Surrogate-model predictions

When Mo2GaC(0001) on thorium mononitride (100) is calculated with estimated r²SCAN+rVV10, the separation work is 2.98 J/m².
We ran estimated r²SCAN+rVV10 on Pd(111) on TiB(210) (FeB structure) (remark: this method has passed no lab check, and failed one on pairs that react) and found that its ideal work of separation (W_sep) is 4.84 J/m².
We ran estimated r²SCAN+rVV10 on NbPd3(001) on barium magnesium fluoride (010) (remark: this method failed a lab check: work of separation) and found that its separation work is 0.69 J/m².
When ThNi2(10-11) on pentaniobium trisilicide (100) is calculated with estimated r²SCAN+rVV10, the separation work is 3.48 J/m².